# Approximate values from a learned model

[ML-r²SCAN+rVV10] monolayer ZrS3 on TiC(100): Wad (unrelaxed) = 0.43 J/m²
[ML-r²SCAN+rVV10] 1L-WSe2/Ag(111) interface: Wad (unrelaxed) = 0.64 J/m²